# ML estimates for known or invented materials (not calculations)

Sc2FeAu5B2 (101) surface (space group P4/mbm, #127)
functional: ML-r²SCAN
E_vac − EF: 4.12 eV